Machine-learned estimates follow: all values approximate what the named method would give, and none is a calculation or measurement. Some random noise has been added.

If you need the trapping energy (energy released when the neutral cluster binds one more neutral interstitial) for the palladium interstitial trapped by a vacancy decorated with two In on adjacent substitutional sites in diamond cubic Si (Fd-3m, cubic), ML-predicted HSE06 gives about 2.8 eV.
When the Sn(100)/W-terminated W2B(001) (CuAl2 type) boundary decorated with chlorine impurities at 1.4e15 cm⁻² (remark: this method has passed no lab check, and failed one on pairs that react) is treated with ML-predicted r2SCAN+rVV10, the impurity-modified work of separation is 0.76 J m-2.
The ML-predicted HSE06 number for the binding energy (positive if they attract) (between neutral defects) of titanium in an interstitial position neighboring a substitutional phosphorus dopant in Si is 0.5 eV.
Modelling the interface between Rh(111) and PtSi(011) (MnP type) containing nitrogen at 12.9 atoms per nm² (remark: this method has passed no lab check, and failed one on pairs that react) with ML-predicted r2SCAN+rVV10, one finds that the separation energy per unit area (after relaxation, impurity kept on the side that minimizes the energy) is 1.5 J m-2.
Modelling Ta(110) deposited over a sheet density of 4.3e14 manganese atoms per cm² on AlF3(11-20) (rhombohedral trifluoride type) (remark: not checked against measurements) with ML-predicted r2SCAN, one finds that the relaxed film-substrate work of separation is 0.6 J m-2.
If you need the binding energy (positive if they attract) (between neutral defects) for Au on Y's site next to Ga on Y's site in cubic Y2O3 (Ia-3), ML-predicted HSE06 gives 0.54 eV.
For a Li_Si-Ta_Si pair in Si-I, the binding energy (positive if they attract) (between neutral defects) expected from ML-predicted HSE06 is 3.3 eV.
If ML-predicted HSE06 is used for a pair made of a beryllium dopant on a tungsten site and a tantalum interstitial defect in 2H-WSe2 (#194), the resulting complex binding energy for neutral defects (isolated defects minus complex) is about 4.41 eV.
Question: For the Ba(Si)-In(Si) complex in zinc-blende SiGe (ordered alloy), what is the binding energy (positive if they attract) (between neutral defects) in ML-predicted HSE06? Answer: 0.5 eV.
For a system consisting of the H–Ti complex (H<sub>O</sub>–Ti<sub>i</sub>) in m-HfO<sub>2</sub>, the ML-predicted HSE06 binding energy (> 0 is attractive) for neutral pair from neutral constituents is 1.3 eV.
For the palladium-vacancy pair (PdLa–VO) in rhombohedral lanthanum aluminum oxide, ML-predicted HSE06 gives the binding energy (positive if they attract) (between neutral defects) as 2.4 eV.
[ML-predicted HSE06] The E_bind (neutral defects, positive means attraction) for Ga on Sn's site next to Li on Sn's site in rutile SnO2 (P42/mnm) is about -0.2 eV.
